Machine-learning estimates for real and hypothetical materials (not calculations):

ML-DFT-HSE06 run on ordered Cs0.125Na0.125Li0.75Cl in P21 finished: predicted band gap E_g = 6.85 eV
ML-GW (G0W0@r2SCAN) run on ZnLu2O4 in Fd-3m finished: predicted band gap E_g = 4.66 eV
ML-DFT-HSE06 run on LaRbPo2 in P21/c finished: predicted band gap E_g = 2.04 eV
ML-DFT-HSE06 run on RuRb2Cl5F in I4mm finished: predicted band gap E_g = 2.06 eV
ML-DFT-HSE06 run on C21H15TeS in P-1 finished: predicted band gap E_g = 1.88 eV
ML-DFT-HSE06 run on Zr8La12S15 in P63cm finished: predicted band gap E_g = 0.00 eV
ML-HSE06+D3 run on BiGeSe2I in R3m finished: predicted band gap E_g = 1.10 eV
ML-DFT-HSE06 run on Y3AlSe6 in Cmc21 finished: predicted band gap E_g = 2.60 eV
ML-DFT-HSE06 run on Cr2MgTh2Tb12Se20 in P-31m (remark: 4f levels left out) finished: predicted band gap E_g = 0.00 eV
ML-DFT-HSE06 run on K2Bi2US6 in C2/m finished: predicted band gap E_g = 2.69 eV
ML-HSE06+D3 run on ordered Sn0.0625Si0.9375C in Pm finished: predicted band gap E_g = 2.91 eV
ML-DFT-HSE06 run on Hf2Al2O7 in C2/c finished: predicted band gap E_g = 6.38 eV
ML-DFT-HSE06 run on MnScLa4S9 in P4mm finished: predicted band gap E_g = 0.04 eV
ML-DFT-HSE06 run on IrInRa2O6 in Fm-3m finished: predicted band gap E_g = 1.14 eV
ML-DD-RSH-CAM with spin-orbit coupling run on Ca4OF6 in P42/nmc finished: predicted band gap E_g = 9.61 eV
ML-DD-RSH-CAM with spin-orbit coupling run on Ge2BeSe3 in I-43m finished: predicted band gap E_g = 1.55 eV
ML-DFT-HSE06 run on (NH4)2Rb3Al4SbF22 in P1 finished: predicted band gap E_g = 6.86 eV
ML-DFT-HSE06 run on SnIn2O4 in C2/c finished: predicted band gap E_g = 1.68 eV
ML-DFT-HSE06 run on CoSi26C27 in F-43m finished: predicted band gap E_g = 0.15 eV
ML-DFT-HSE06 run on InCuFrF6 in Imma finished: predicted band gap E_g = 4.25 eV
ML-DFT-HSE06 run on Al2SrSe2S2 in Cccm finished: predicted band gap E_g = 4.32 eV
ML-DFT-HSE06 run on Mo11CrAl3KS12 in P1 finished: predicted band gap E_g = 0.35 eV
ML-DFT-HSE06 run on Sr2CaLa6Mn9C9N18 in P3m1 finished: predicted band gap E_g = 0.16 eV
ML-DFT-HSE06 run on CaSe3 in Cmcm finished: predicted band gap E_g = 0.00 eV
ML-DFT-HSE06 run on SnSb2O7 in P21/c finished: predicted band gap E_g = 2.56 eV
ML-G0W0 with spin-orbit coupling run on Cd3SiO5 in R3m finished: predicted band gap E_g = 2.41 eV
ML-DFT-HSE06 run on Ir2MnMg2O8 in C2/m finished: predicted band gap E_g = 0.84 eV
ML-DFT-HSE06 run on TiCuBi in P4/nmm finished: predicted band gap E_g = 0.00 eV
ML-DFT-HSE06 run on B2Ga2Hf5O16 in C2/m finished: predicted band gap E_g = 5.71 eV
ML-DFT-HSE06 run on Al2Mn3As4 in P-62m finished: predicted band gap E_g = 0.00 eV
ML-DFT-HSE06 run on LiAu3Al5 in P4/mbm finished: predicted band gap E_g = 0.00 eV
ML-HSEsol run on Sn16Ge7PtSe32 in P-43m finished: predicted band gap E_g = 0.66 eV